Properties predicted by machine learning for possibly hypothetical materials (not calculations).

According to ML-r2SCAN+rVV10 with HSE06 band edges, I4/mcm Ta2Si(112) on F-43m CdTe(110) (remark: this method failed a lab check) has a Φ_Bn of 0.10 eV.